Estimated by a model fitted to DFT

At the surrogate hybrid DFT (HSE06) level, the As_O-Ba_Hf associate in baddeleyite-type hafnium oxide shows a binding energy (positive if they attract) (Fermi level at the host's own trapped hole's level) of 1.34 eV.